# Predictions of a model fitted to DFT for real and hypothetical materials

ML-HSE06 predicts that B10H8N2OS2 (No. 2) has a predicted band gap of 3.98 eV.

ML-HSE06 with spin–orbit coupling predicts that an In0.6875Al0.3125As0.8125P0.1875/InAlP (In fraction 0.625) heterostructure, pseudomorphic on InP(001) (remark: this method failed a lab check) has an electron barrier from the first layer into the second of 0.44 eV.

ML-r2SCAN gives Mg8WO32S7 (No. 8) a hole mass of 14.2 m_e.

ML-r2SCAN with HSE06 band edges predicts that interstitial H in CuAuIn2S4 (Fmm2) (in the growth that favours it most) (remark: further charges may be stable) has a formation energy with Fermi level in mid gap of 1.12 eV.

ML-r2SCAN+rVV10 with HSE06 band edges predicts that Ag(001)/Sr-terminated SrSnO3(010) (orthorhombic perovskite type) has an electron barrier of 0.87 eV.

ML-r2SCAN with hybrid band edges gives amorphous Al0.7Pu0.3O1N0.43 on GaN (remark: a learned potential made the glass; this method failed a lab check) an electron barrier of 1.28 eV.

ML-r2SCAN+D4 predicts that SrYbCN2Cl2 (No. 8) has an energy of formation of -1.77 eV/atom.

ML-r2SCAN+rVV10 gives Sn(100) on Ga2O3(100) (β-gallia structure) (remark: this method failed a lab check) a work of separation of 0.41 J/m².

ML-r2SCAN gives Co2Ti3Zr4 (No. 12) an energy of formation of -0.06 eV/atom.

ML-r2SCAN predicts that Ir6MoTi5 (No. 71) has a predicted band gap of 0.00 eV.

ML-r2SCAN gives the Rh2CuS4 (110) surface (No. 227) a surface energy of 0.98 J/m2.

ML-r2SCAN+rVV10 gives a-Mg0.79Sc0.21O0.83N0.18 (remark: a learned potential made the glass) a formation energy of -2.63 eV/atom.

ML-r2SCAN with HSE06 band edges predicts that a film of ZrIr3 on Si(111), with segregated S (remark: this method failed a lab check) has an electron barrier of 0.51 eV.

ML-r2SCAN gives InGeP3 (No. 62) (remark: without LO-TO splitting) a top optical phonon of 421 cm-1.

ML-r2SCAN gives a-Fe54Al41Te5 (remark: a learned potential made the glass) a static dielectric constant of 14.1.

ML-r2SCAN gives G-phase Al12Mn (remark: without LO-TO splitting) a top optical phonon of 373 cm-1.

ML-HSE06 predicts that a-La2O3-SiO2-Al2O3-Sc2O3 (39.8 mol% La2O3, 7.5 mol% Al2O3 and 3 mol% Sc2O3, balance SiO2) (remark: a learned potential made the glass) has a predicted gap with tail states of 5.54 eV.

ML-r2SCAN+rVV10 with HSE06 band edges predicts that 1L-WSe2 contacted by Rh(110) (remark: this method failed a lab check) has an electron barrier of 0.92 eV.

ML-r2SCAN gives a film of RhAs on GaN(000-1) an interface energy of 1.51 J/m².

ML-r2SCAN+rVV10 predicts that amorphous B2O3/ZrO2-doped P2O5 (15.5 mol% B2O3 and 5.8 mol% ZrO2) (remark: a learned potential made the glass) has a density of 2.56 g/cm³.

ML-HSE06 predicts that Zn3Hg2Sb5I14Cl21 (P21/c) has a predicted band gap of 1.87 eV.

an ML model of a learned potential gives a-SrO-SiO2-Y2O3 (42.3 mol% SiO2 and 5.8 mol% Y2O3, balance SrO) a density of 3.86 g/cm³.

ML-HSE06 gives CrAl2H9 (No. 164) an electronic permittivity of 3.87.

ML-r2SCAN predicts that MgTlRbF6 (No. 74) has a mean electron mass of 0.90 m_e.

an ML model of a dielectric-dependent hybrid with spin–orbit coupling predicts that a LaScO3/LaSc0.75In0.25O3 heterostructure, pseudomorphic on SrTiO3(001) (remark: this method failed a lab check) has a hole barrier from the first layer into the second of -0.01 eV.

ML-r2SCAN predicts that the PdCuSe2 (131) surface (No. 12) has a work function of 5.36 eV.

ML-r2SCAN+rVV10 gives C49 ZrSi2(010) on a eulytite-type Bi4Ge3O12(100) substrate (remark: this method failed a lab check) a work of separation of 2.37 J/m².

ML-HSE06 with spin–orbit coupling gives an In0.3125Ga0.6875As0.1875P0.8125/Al0.375Ga0.625As0.5P0.5 heterostructure, pseudomorphic on GaAs(001) (remark: this method failed a lab check) a hole barrier from the first layer into the second of 0.03 eV.

ML-r2SCAN predicts that Ca2Hg2Pb3F14 (C2221) has a mean electron mass of 1.46 m_e.

ML-r2SCAN+rVV10 predicts that hexagonal ZnO(0001)A on an orthorhombic MoP2(111) substrate (remark: this method failed a lab check) has a work of separation of 2.26 J/m².

ML-r2SCAN gives CaSr2B2N4 (No. 166) a static permittivity of 12.3.

ML-HSE06 predicts that IrThSe (No. 216) has a predicted band gap of 0.09 eV.